Estimated by a model fitted to DFT

wurtzite GaN (space group P63mc), Lu on Ga's site next to a vacancy of N by ML-predicted HSE06 -> pair binding energy (n-type limit, E_F = E_c, positive = bound) 0.88 eV
α-quartz SiO2, vacancy-Li pair (V_O–Li_i) by ML-HSE06 -> pair binding energy (V_O[0] + Li_i[1+] -> (V_O-Li_i)[1+], positive = bound) -0.11 eV
β-SiC, S-Cr pair (S_C–Cr_i) by surrogate HSE06 -> pair binding energy (S_C[2+] + Cr_i[0] + e⁻ -> (S_C-Cr_i)[1+], positive = bound) 0.27 eV
diamond cubic Si, Cr-Na pair (Cr_i–Na_i) by ML-HSE06 -> pair binding energy (E_F = E_v + E_g/2, positive = bound) -0.18 eV
corundum (Al2O3), Cl-Ni pair (Cl_O–Ni_i) by estimated HSE06 -> pair binding energy (Cl_O[1+] + Ni_i[3+] -> (Cl_O-Ni_i)[4+], positive = bound) -1 eV
wurtzite AlN (space group P63mc), Ba on Al's site next to interstitial K by surrogate HSE06 (remark: shallow levels aren't counted) -> (2+/1+) double donor level above the valence band 0.59 eV
cubic GaSb, Ni-vacancy pair (Ni_Ga–V_Ga) by ML-estimated HSE06 -> pair binding energy (Ni_Ga[1-] + V_Ga[1-] + 2 h⁺ -> (Ni_Ga-V_Ga)[0], positive = bound) 0.3 eV
wurtzite ZnO (space group P63mc, #186), diffusion of Zn-site Ge via Zn vacancies, charge state -2 by estimated r2SCAN -> migration barrier 1.36 eV